Surrogate-model predictions (not first-principles results):

Task: estimate the ML-G0W0 with spin-orbit coupling result for monoclinic AlTcO3 (No. 12).
Answer: estimated band gap Eg 2.12 eV